Neural-network predictions for known or invented materials (not calculations)

Within ML-r2SCAN+rVV10, Si3AgSb2 [R-3m] is found to have an energy of formation of 0.15 eV per atom.

LiCu3H4 [#121] was studied in ML-HSE, where its energy of formation equals -0.03 eV per atom.

CuPtB [#10] was studied in ML-r²SCAN, where its energy of formation equals -0.15 eV per atom.

Within ML-r²SCAN, Zr3NbAl2 [#164] is found to have an energy of formation of -0.37 eV per atom.

Sc2SiS [#194] was studied in ML-r²SCAN, where its energy of formation equals -1.39 eV per atom.

Within ML-r²SCAN, Y7ZrSi8O28 [#1] is found to have an energy of formation of -3.44 eV per atom.

La6Pb3N2 [#139] was studied in ML-r²SCAN, where its energy of formation equals -1.10 eV per atom.

Within ML-HSE, pyrochlore Y2Pt2O7 is found to have an energy of formation of -2.11 eV per atom.

Ti15Nb2As3O40 [Pc] was studied in ML-r²SCAN, where its energy of formation equals -2.96 eV per atom.

Within ML-r²SCAN, NaLi12MgNb3O15 [#182] is found to have an energy of formation of -2.51 eV per atom.

double perovskite Sr2CaTeO6 was studied in ML-r2SCAN+rVV10, where its energy of formation equals -2.69 eV per atom.

Within ML-r2SCAN+rVV10, C14H20N4S [#4] is found to have an energy of formation of -0.06 eV per atom.

TlIn2Ga2O6(SbO4) [#2] was studied in ML-r2SCAN+rVV10, where its energy of formation equals -1.72 eV per atom.

Within ML-r²SCAN, ScGa2N3 [#36] is found to have an energy of formation of -1.04 eV per atom.

Within ML-r²SCAN, Sc8Sn3B3C8 [P4/mmm] is found to have an energy of formation of -0.66 eV per atom.

Within ML-r2SCAN+U, SrYMnFeO6 [#146] is found to have an energy of formation of -2.70 eV per atom.